Surrogate-model predictions

| Compound | Space group | Case | Method | Remark | Result |
|---|---|---|---|---|---|
| ZrGe/AlN(0001) | - | - | ML-r²SCAN with HSE06 band edges | this method failed a lab check | barrier height Φ$_{Bn}$ 2.41 eV |
| melt-quenched amorphous Ba$_{0.32}$As$_{0.68}$ | - | - | ML-r²SCAN | a learned potential made the glass | ε(0) 17.7 |
| melt-quenched amorphous Zr$_{0.58}$Pd$_{0.17}$Ti$_{0.1}$N$_{0.15}$ | - | - | ML-r²SCAN | a learned potential made the glass | mass density 7.06 g/cc |
| HfCrAs | Pnma | (101) surface | ML-r²SCAN+rVV10 | - | surface formation energy 1.96 J m⁻² |
| TiZr$_2$N$_3$(100) surface | Pc | - | ML-r²SCAN | - | work function φ 2.42 eV |
| melt-quenched amorphous Hf$_{0.42}$Sn$_{0.32}$Al$_{0.16}$Ge$_{0.1}$O$_{1.92}$ | - | - | ML-r²SCAN+rVV10 | a learned potential made the glass | mass density 7.18 g/cc |
| Pt$_3$Co$_{23}$InTi | P6$_3$/mmc | - | ML-r²SCAN | - | predicted bandgap 0.00 eV |
| ErS/Ga$_2$AsSb(001) | - | - | ML-r²SCAN | - | interface energy per unit area 0.21 J m⁻² |
| MoCrSiO$_6$ | P4$_2$nm | - | ML-r²SCAN+U+rVV10 | - | formation energy per atom -2.42 eV per atom |
| melt-quenched amorphous silicon strontium oxynitride (Sr/(Si+Sr) = 0.08, N/(N+O) = 0.11) | - | - | an ML model of a learned potential | - | mass density 2.51 g/cc |
| melt-quenched amorphous As$_{0.16}$Sb$_{0.29}$Se$_{0.27}$S$_{0.28}$ | - | - | ML-r²SCAN+rVV10 | a learned potential made the glass | formation energy -0.13 eV per atom |
| melt-quenched amorphous silicon zirconium lanthanum oxynitride (Zr/(Si+Zr+La) = 0.07, La/(Si+Zr+La) = 0.06, N/(N+O) = 0.42) | - | - | ML-r²SCAN | a learned potential made the glass | ε(0) 7.9 |
| melt-quenched amorphous aluminum silicon yttrium oxynitride (Si/(Al+Si+Y) = 0.4, Y/(Al+Si+Y) = 0.11, N/(N+O) = 0.34) | - | - | ML-r²SCAN | a learned potential made the glass | predicted band gap E$_g$ including band-tail states 3.41 eV |
| BeMnRh2O6 | R3 | - | ML-r²SCAN+U | - | shear elastic modulus 105 GPa |
| YMn4C3 | P4/mmm | - | ML-PBEsol | - | bulk resistivity at room temperature 53 micro-ohm cm |
| Sn$_2$O(C$_4$O$_4$)·H$_2$O | C2/m | pair of Sn_H and H_Sn antisite defects, charge: 0 | ML-r²SCAN | - | defect formation energy E$_{form}$ of a closely spaced antisite pair 2.23 eV |